Surrogate-model predictions

Crystal & Method & Ideal work of separation [J/m^2] \\
\hline
film of P6/mmm ThIr$_{5}$(0001) on P6$_{3}$/mmc ZrNi$_{3}$(0001) & surrogate r2SCAN+rVV10 & 5.4 \\